Estimated by a model fitted to DFT

2H-WS2 in P63/mmc, Ag_W-Re_W complex | estimated HSE06 | binding energy when E_F lies at mid-gap 1.04 eV
3C-SiC, B_C-Ru_Si complex | ML-estimated HSE06 | binding energy of the pair in charge state +1 1.87 eV